SrNbSi₂O₆ (space group C2/c, #15)
functional: ML-r2SCAN+U shifted to the HSE06 gap
birefringence Δn at long wavelengths: 0.077

CuGeSi₃As₃ (space group P2₁, #4)
functional: ML-r2SCAN shifted to the HSE06 gap
birefringence Δn at long wavelengths: 0.111

C₁₂H₁₇FBr₃O₆ (space group Fdd2, #43)
functional: ML-r2SCAN+rVV10 shifted to the HSE06 gap
birefringence Δn at long wavelengths: 0.118

Sr4Al2O7 (space group Cmce)
functional: ML-r2SCAN+U shifted to the HSE06 gap
birefringence Δn at long wavelengths: 0.0125

Na₄Sc₃NpSe₈ (space group R3̄m, #166)
functional: ML-r2SCAN shifted to the HSE06 gap
birefringence Δn at long wavelengths: 0.40

Rb₂Ag₂SnTe₄ (space group Fmm2, #42)
functional: ML-r2SCAN+rVV10 shifted to the HSE06 gap
birefringence Δn at long wavelengths: 0.240

Ni2Co(PO4)2 (space group P21/c)
functional: ML-r2SCAN+U shifted to the HSE06 gap
birefringence Δn at long wavelengths: 0.030

PbSnI₄ (space group P3̄1c, #163)
functional: ML-r2SCAN+rVV10 shifted to the HSE06 gap
birefringence Δn at long wavelengths: 0.049

La2BrCl5 (space group Pm)
functional: ML-r2SCAN+rVV10 shifted to the HSE06 gap
birefringence Δn at long wavelengths: 0.040

C₂₄H₂₆Cl₂P₄O₁₂ (space group P2/c, #13)
functional: ML-r2SCAN+rVV10 shifted to the HSE06 gap
birefringence Δn at long wavelengths: 0.211

BaCoO₃ (space group P6₃/mmc, #194)
functional: ML-r2SCAN+U shifted to the HSE06 gap
birefringence Δn at long wavelengths: 0.29

RbAlGeO4 (space group Imm2)
functional: ML-r2SCAN shifted to the HSE06 gap
birefringence Δn at long wavelengths: 0.0105

V30FeAlO32 (space group P4/mmm)
functional: ML-r2SCAN+U shifted to the HSE06 gap
birefringence Δn at long wavelengths: 0.055

ScSeBr (space group Pmmn)
functional: ML-r2SCAN+rVV10 shifted to the HSE06 gap
birefringence Δn at long wavelengths: 0.254

Y₂CuLuSe₅ (space group Cmc2₁, #36)
functional: ML-r2SCAN shifted to the HSE06 gap
birefringence Δn at long wavelengths: 0.058

KNaCdO₂ (space group C2/c, #15)
functional: ML-r2SCAN shifted to the HSE06 gap
birefringence Δn at long wavelengths: 0.090